ML estimates

Formula; Space group; Method; DOS at the Fermi level [per eV per atom]
Ba2SrGe6; P6/mmm; ML-r²SCAN; 0.49